# Neural-network predictions for known or invented materials (not simulated directly)

We ran ML-r2SCAN with HSE06 band edges on Mg substituting for S (Mg_{S}) in ZnCdS2 (space group P3m1, #156) (remark: further charges may be stable) and found that its transition level above valence band (0/-1) is 2.52 eV.
When a S vacancy (V_{S}) in MgCu2SiSe3S (space group Cm, #8) is calculated with ML-DD-RSH-CAM (remark: further charges may be stable), the transition level above valence band (0/-1) is 2.31 eV.
When Ge substituting for As (Ge_{As}) in AlIn3As4 (space group P-43m, #215) is calculated with ML-hybrid DFT (HSE06) (remark: further charges may be stable), the transition level above valence band (0/-1) is 0.13 eV.
When Ge substituting for Te (Ge_{Te}) in indium monotelluride (space group R3m, #160) is calculated with ML-r2SCAN+rVV10 with HSE06 band edges (remark: further charges may be stable), the transition level above valence band (0/-1) is 0.16 eV.
We ran ML-r2SCAN with HSE06 band edges on O vacancy in Ge21H40C7Br4O4 (space group P42/mmc) (remark: further charges may be stable) and found that its transition level above valence band (0/-1) is 2.86 eV.
We ran ML-hybrid DFT (HSE06) on Nb substituting for W (Nb_{W}) in WMg3N4 (space group Pmn2_1, #31) (remark: further charges may be stable) and found that its transition level above valence band (0/-1) is 0.73 eV.
When a F vacancy (V_{F}) in rubidium zinc fluoride (space group P6_3/mmc, #194) is calculated with ML-r2SCAN with HSE06 band edges (remark: further charges may be stable), the transition level above valence band (0/-1) is 5.79 eV.
We ran ML-r2SCAN+rVV10 with HSE06 band edges on Mg substituting for Al (Mg_{Al}) in Al2InAs3 (space group Cc, #9) (remark: further charges may be stable) and found that its transition level above valence band (0/-1) is 0.03 eV.